Estimated by a model fitted to DFT

Crystal  Method  Remark  Interfacial work of separation [J/m^2]
Pm-3m ScPt3(111) on P63/mmc GaS(0001)  ML-r2SCAN+rVV10  this method failed a lab check: work of separation  0.83
L10 platinum manganese (001)/cubic gallium arsenide (100) interface  ML-r2SCAN+rVV10  this method failed a lab check: work of separation  2.55
FeB-type zirconium monogermanide (001)/orthorhombic Ir2Si(001) interface  ML-r2SCAN+rVV10  -  3.32
Fm-3m TaN(100) on P63/mmc Zr(10-10)  ML-r2SCAN+rVV10  -  3.49
cubic trivanadium silicide (110)/tetragonal barium trisulfide (001) interface  ML-r2SCAN+rVV10  this method failed a lab check: work of separation  3.71
P63/mmc Ta2AlC(0001) on Pnma CaSc2O4(100)  ML-r2SCAN+rVV10  this method failed a lab check: work of separation  1.18
WC-type molybdenum phosphide (0001)/L12 NbIr3(111) interface  ML-r2SCAN+rVV10  -  5.5
cubic aluminum antimonide (100)/cubic magnesium selenide (100) interface  ML-r2SCAN+rVV10  -  0.48
half-Heusler VFeSb(110)/cubic copper(I) bromide (110) interface  ML-r2SCAN+rVV10  -  1.44
4H silicon carbide (11-20)/scheelite calcium tungstate (001) interface  ML-r2SCAN+rVV10  -  2.22
cubic LiZn(110)/tetragonal cadmium germanium arsenide (101) interface  ML-r2SCAN+rVV10  this method failed a lab check: work of separation  1.29
R-3m KLaO2(0001) on Pmc21 AlGaN2(110) [wurtzite (10-10)]  ML-r2SCAN+rVV10  -  0.54
pyroxene-type BiGaO3(100)/monoclinic scandium tantalate (010) interface  ML-r2SCAN+rVV10  -  1.51
rhombohedral RbHoS2(11-20)/trigonal CaO2H2(0001) interface  ML-r2SCAN+rVV10  -  0.49
Im-3m Nb(110) on P63/m Ti3Se4(10-10)  ML-r2SCAN+rVV10  -  2.17
pyrochlore bismuth ruthenate (111)/monoclinic Pt6Si5(001) interface  ML-r2SCAN+rVV10  -  2.97
trigonal Ti3O(0001)/hexagonal tungsten mononitride (0001) interface  ML-r2SCAN+rVV10  -  7.77
fcc platinum(100)/cubic aluminum antimonide (110) interface  ML-r2SCAN+rVV10  this method failed a lab check: work of separation  3.55
perovskite lanthanum lutetium oxide (001)/cubic beryllium sulfide (110) interface  ML-r2SCAN+rVV10  -  1.66
bcc potassium(100)/bcc niobium(110) interface  ML-r2SCAN+rVV10  -  0.77
cobalt(0001) on top of silica(111) (α-cristobalite structure)  ML-r2SCAN+rVV10  this method failed a lab check: a work of adhesion's change between two substrates  0.92
P-6m2 TaN(10-10) on P4/mmm NbRu(111)  ML-r2SCAN+rVV10  -  3.79
cubic FeNi3(100)/hexagonal Nb3Te4(10-10) interface  ML-r2SCAN+rVV10  -  2.22
Pm-3m NbIr3(111) on Fm-3m Pd(100)  ML-r2SCAN+rVV10  -  4.5